Estimates, from a fitted model

Columns: ML-estimated lattice thermal conductivity [W/m·K]; ML-estimated bulk modulus [GPa]
MnTi2Te, 7.8 100
Hf1.04Mn1.06As0.072P0.828 (No. 62), 10.1 160
CaAu0.3Cu0.7As, 1.76 65
TlBiSe6, 0.61 25
Ta0.567SbCoNi0.243, 3.08 150
GaAgSnS4, 1.98 36
Cu0.03Ag0.97BiSe2, 0.445 57
Sn2Sb2Te5, 0.52 35